Surrogate-model predictions for materials that may not exist:

Calculations on BaMg₂Ir (Cmcm, #63) with ML-r²SCAN yield an unscreened plasma frequency of 3.37 eV. With ML-r2SCAN+U on a learned potential's paths, we obtain for O migration by the vacancy mechanism in ZnSrO3 (P63/mmc) (charge: -2, path: the easiest) a diffusion barrier of 0.82 eV. With ML-RPBE, we obtain for the (40-3) surface of TiCu3Zn9 (C2/m) an adsorption energy of atomic hydrogen at the GGA-RPBE level of -0.27 eV. With ML-r²SCAN, we obtain for Mg₄GeSi (R-3m, #166) an isotropic average of the lattice thermal conductivity tensor at 300 K without isotopic disorder (phonon Boltzmann equation, r2SCAN meta-GGA) of 7.4 W/mK. With ML-r2SCAN+rVV10, we obtain for SrY₃SbSe₄ (R3, #146) a ΔE_f of -2.01 eV per atom. With ML-r²SCAN, we obtain for a neutral O vacancy (V(O)) in CoTaO₄ (P2/c, #13) (in the oxygen-rich limit) a formation energy of 3.78 eV. With ML-r2SCAN and HSE06, we obtain for La₄CuO₇ (C2/m, #12) an electronic dielectric constant of 4.46. With ML-r²SCAN, we obtain for amorphous Al₂O₃ with a V₃Ti metal gate, with 7 O/nm² at the interface (remark: a learned potential made the glass) a work of separation W_sep without relaxation of 2.11 J m⁻². With ML-r2SCAN with HSE06's shift, we obtain for amorphous Hf71N26Si3 oxide (remark: a learned potential made the glass; this method failed a lab check) a predicted Tauc optical gap of 4.27 eV. Calculations on Ca₆FeCu₄Ir₂ (P4/nmm, #129) with ML-HSE06 yield a predicted E_g of 0.00 eV. With ML-r2SCAN+rVV10, we obtain for Li4Sc3InS8 (R-3m) a K_0 of 60 GPa. Calculations on BaSr2PbTe4 (Pmmm) with ML-HSE06 yield a predicted E_g of 2.29 eV. Calculations on the (001) surface of CrBiF6 (I4/mmm) (from the bulk band edges) with ML-r²SCAN yield an IP of 7.34 eV. With ML-r²SCAN, we obtain for HgGa2Te4 (I-4) (remark: without LO-TO splitting) a highest Γ-point phonon frequency of 211 cm⁻¹. Calculations on the (0001) surface plane of Sr₅Ca₁₅Ge₁₂ (R3m, #160) (from the bulk band edges) with ML-HSE06 yield an IP of 2.73 eV. Calculations on an O vacancy (V(O)) in Ca₄MnO₅ (R-3m, #166) with ML-DD-RSH-CAM (remark: further charges may be stable) yield an E(-/0) - E_VBM of 5.47 eV.